According to ML-r2SCAN, BiMg<sub>2</sub>O<sub>2</sub>(PO<sub>4</sub>) (space group Cmcm) has a shear modulus of 50 GPa.
At the ML-r2SCAN+rVV10 level, Sc<sub>2</sub>IrAg (space group Fm-3m) shows a shear modulus of 43.5 GPa.
At the ML-r2SCAN+rVV10 with HSE06 band edges level, titanium dioxide (101) (I4<sub>1</sub>/amd) covered by cobalt disilicide (111) (remark: this method failed a lab check) shows an electron barrier of 0.14 eV.
At the ML-r2SCAN level, a (01-12)-oriented surface of GaSnO<sub>2</sub> (space group R-3m) shows a work function of 4.07 eV.
At the ML-r2SCAN level, BiAg on amorphous HfO2 (remark: a learned potential made the glass) shows a unrelaxed work of separation of 0.26 J/m².
According to an ML model of a dielectric-dependent hybrid+SOC, the SrZr<sub>0.75</sub>Sn<sub>0.25</sub>O<sub>3</sub>/lead titanate interface, strained to Ba<sub>0.5</sub>Pb<sub>0.5</sub>TiO<sub>3</sub> (001) (remark: this method failed a lab check) has an electron barrier from the first layer into the second of -2.34 eV.
At the ML-HSE06 level, SrAuTeO<sub>6</sub> (space group P2<sub>1</sub>) shows an estimated band gap of 2.16 eV.
According to ML-r2SCAN, the V<sub>In</sub>[0] defect in KInAs<sub>4</sub> (space group Fdd2) (In-rich growth conditions) has a formation energy of 2.60 eV.